{"compound": "Rh₂GaBiS₆", "space_group": "P2₁/m", "system": "V_S× center, S-rich", "method": "ML-r2SCAN", "defect formation enthalpy ΔHf [eV]": 1.85}
{"compound": "BaSnV₂O₈", "space_group": "C2/m", "system": "v_Ba× center, Ba-rich", "method": "ML-r2SCAN", "defect formation enthalpy ΔHf [eV]": 11.60}
{"compound": "V₂NaO₄", "space_group": "Pmmn", "system": "v_Na× center, Na-rich", "method": "ML-r2SCAN", "defect formation enthalpy ΔHf [eV]": 2.11}
{"compound": "NbMg₂N₃", "space_group": "Cmc2₁", "system": "V_N× center, N-rich", "method": "ML-r2SCAN", "defect formation enthalpy ΔHf [eV]": 4.05}